Estimated by a model fitted to DFT

Fm-3m Li2Te(111) on Fm-3m PbTe(111) by estimated r2SCAN+rVV10 => interfacial work of separation 0.52 J m⁻²
SrMoO₄ (112) (scheelite structure)–Al (111) interface by estimated r2SCAN+rVV10 (remark: this method failed a lab check: a work of adhesion's change between two substrates) => interfacial work of separation 0.7 J m⁻²